Surrogate-model predictions

α-quartz SiO2, nearest-neighbour pair of one Mg atom in place of a host Si atom and a single C interstitial; surrogate HSE06 (remark: shallow levels aren't counted); transition level above valence band (+1/0): 3.01 eV
diamond, Al replacing a C atom next to F on the C site; ML-predicted HSE06 (remark: shallow levels aren't counted); +1/0 ionization level above the VBM: 1.83 eV